nickel silver oxide (Ni5AgO4) (P-1) by ML-DFT-r2SCAN => plasma energy 2.08 eV
MgRh4B4 (P42/n) by ML-DFT-r2SCAN => plasma energy 3.16 eV
potassium sodium copper telluride (K2NaCu3Te9) (Imm2) by ML-r2SCAN+rVV10 => plasma energy 2.16 eV
intermetallic Fe2RhAu (P4/mmm) by ML-DFT-r2SCAN => plasma energy 6.01 eV
HfNbB2Ru5Rh (Pm) by ML-DFT-r2SCAN => plasma energy 3.39 eV
Sr5ZnGaSi2Mo3 (Pm) by ML-DFT-r2SCAN => plasma energy 2.03 eV
intermetallic DyMn12 (I-4m2) by ML-DFT-r2SCAN => plasma energy 1.18 eV
NaLa2PtO6 (P21/c) by ML-DFT-r2SCAN => plasma energy 0.63 eV
Au5Rh10Mn2Mg9Ba3 (P4/mmm) by ML-DFT-r2SCAN => plasma energy 3.14 eV
intermetallic YZn3 (Pm-3m) by ML-DFT-r2SCAN => plasma energy ħω_p (r2SCAN) 6.19 eV
Ag5S2F2 (C2/m) by ML-r2SCAN, from the Fermi surface => mean free-carrier plasma frequency ωpl 2.24 eV
intermetallic Hg4Mo2Pd27Rh3 (P-3m1) by ML-DFT-r2SCAN => plasma energy 2.94 eV